Neural-network predictions for known or invented materials (not first-principles results):

Calculations on Au24Cu2I4MnNi2 in C2/m with ML-r2SCAN yield a ħω_p,min of 2.36 eV.